Machine-learning estimates, not calculations

compound  method  remark  work of separation [J/m²]
LaTe (100) covered by V3Si (110)  ML-estimated r²SCAN+rVV10  -  1.99
HfSiO4 (110) covered by CrB (021)  ML-estimated r²SCAN+rVV10  this method failed a lab check: work of separation  2.04
WC (10-10) covered by MnPd (110)  ML-estimated r²SCAN+rVV10  -  3.49
Cu2ZnSiTe4 (110) covered by Mo3Ge (110)  ML-estimated r²SCAN+rVV10  this method failed a lab check: work of separation  2.66
Ga(010) on Ta2O5(100) (B-type pentoxide structure)  ML-estimated r²SCAN+rVV10  this method failed a lab check: a work of adhesion's change between two substrates  0.67
CuSe2 (010) covered by Ru (10-10)  ML-estimated r²SCAN+rVV10  -  2.68
Si (100) covered by Al (110)  ML-estimated r²SCAN+rVV10  this method failed a lab check: work of separation  1.92
RbSmSe2 (10-14) covered by Li (110)  ML-estimated r²SCAN+rVV10  this method failed a lab check: work of separation  0.84
SrF2 (111) covered by NaRhO2 (0001)  ML-estimated r²SCAN+rVV10  -  0.39
Ir2P (111) covered by Co2FeSi (111)  ML-estimated r²SCAN+rVV10  -  5.48
LaN (100) covered by YSe (100)  ML-estimated r²SCAN+rVV10  this method failed a lab check: work of separation  0.92
Pm-3m BaSnO3(110) on I-42d CdGeAs2(110)  ML-estimated r²SCAN+rVV10  -  1.28
Ni (001) coating on Ta-terminated TaN (0001) (tungsten carbide type)  ML-estimated r²SCAN+rVV10  this method has passed no lab check, and failed one on pairs that react  6.16
Mo3Ge (100) covered by W2C (111)  ML-estimated r²SCAN+rVV10  -  4.81
Fm-3m Rh(100) on P63/mmc ZrNi3(10-10)  ML-estimated r²SCAN+rVV10  -  5.26
MgO (100) covered by Cd (10-11)  ML-estimated r²SCAN+rVV10  this method failed a lab check: work of separation  0.51
OsSb2 (101) covered by NiB (010)  ML-estimated r²SCAN+rVV10  this method failed a lab check: work of separation  2.34
W2C (010) covered by PtSn2 (111)  ML-estimated r²SCAN+rVV10  -  2.59
ThRh3 (111) covered by SmRh (111)  ML-estimated r²SCAN+rVV10  -  3.48
GaF3 (0001) covered by IrSi (101)  ML-estimated r²SCAN+rVV10  this method failed a lab check: work of separation  1.69
LuPd (100) covered by hexagonal YSi2 (11-20)  ML-estimated r²SCAN+rVV10  -  2.55
AlPO4 (0001) covered by YZn (111)  ML-estimated r²SCAN+rVV10  this method failed a lab check: work of separation  2.58
CoGa (110) covered by YIr2 (110)  ML-estimated r²SCAN+rVV10  -  3.56
RbSmO2 (10-14) covered by Ir2Si (010)  ML-estimated r²SCAN+rVV10  this method failed a lab check: work of separation  1.3